Estimates, from a fitted model

# ML-estimated band gap energy [eV]; ML-estimated heat of formation [eV/atom]; ML-estimated average atomic volume [Å³]; ML-estimated rigidity modulus [GPa]
Si0.95S0.01Se0.99: 1.60, -0.42, 24.7, 16
Te0.74Se0.26: 0.67, -0.04, 31.2, 15
AgF6S2Sb: 3.16, -1.6, 17.23, 7.7
Sr1.96Ir0.04AlSbS5: 2.35, -1.5, 24.8, 22
Ti2CuEu2S6O: 0.87, -1.9, 18.97, 37
K2Hg3S4: 2.53, -0.68, 26.3, 12
Cs0.4Rb0.6HgSbSe3: 1.73, -0.58, 31.5, 10
Ca0.06Sr0.94Cl2: 7.39, -2.9, 28.1, 15
Hf3Pr5N9 [Cmce, orthorhombic]: 1.68, -1.8, 15.27, 90
MgHfSe4: 1.48, -1.2, 23.7, 26
Ga0.5B0.5N: 4.84, -0.9, 8.81, 160
KMgCl3: 7.95, -2.3, 24.2, 16
Ba8Bi4Rb0.05H1.95O: 0.52, -1.2, 34.9, 17
Cu1.8Ni0.2O: 2.41, -0.65, 12.49, 13
Cs2Sn0.97In0.09I5.91: 1.20, -1.1, 44.4, 5.1
ZnHo2O6: 4.57, -2.6, 12.17, 56
Cu0.04Zn0.96Sc2Se4: 1.38, -1.6, 23.6, 27
Al2Lu4Ba2Se11: 2.35, -1.9, 26.2, 27
BaMg2N2: 2.32, -0.8, 15.97, 59
BiOBr0.9I0.1: 2.29, -1.2, 21.3, 22
HgSiO3 [C2/c, monoclinic]: 3.75, -2.0, 13.27, 32
Y2Se3 (diyttrium triselenide): 2.22, -2.1, 27.8, 26
Al0.96Ga0.04Bi2Te2BrCl4: 1.39, -1.0, 30.7, 9
EuP2SO8: 2.98, -2.5, 13.11, 32
HgAg3Se3: 0.90, -0.16, 23.4, 11
Ce0.1Ti0.9S2: 0.57, -1.5, 19.70, 28
K0.5Ge0.95Ca0.05Fe1.75S4: 1.44, -0.72, 21.4, 21
YLiTe2: 1.91, -1.5, 28.6, 21
Te0.44Se0.56: 1.07, -0.03, 29.1, 14
Ag2GeTe0.9S2.1 [Cc, monoclinic]: 1.30, -0.24, 24.2, 13
Nb2Ge2S7: 1.14, -0.8, 20.8, 26
CrAl3BO9: 3.49, -2.8, 12.39, 47